Machine-learning estimates, not calculations

wurtzite GaN [P63mc], Cl_i-Li_i complex | ML-predicted HSE06 | energy released by the reaction Cl_i(+1) + Li_i(+1) → Cl_i–Li_i(+2) -0.06 eV
germanium, Al on Ge's site next to interstitial Ge | ML-estimated HSE06 | charge-neutral pair binding energy 1.39 eV
wurtzite ZnO [P63mc], N on O's site next to P on Zn's site | surrogate HSE06 | binding energy (positive if they attract) (between neutral defects) 2.59 eV
InGaZnO4 [P2/m], single B atom replacing Zn next to Ge on the In sublattice, an ordered alloy | surrogate HSE06 | binding energy in the neutral charge state -0.21 eV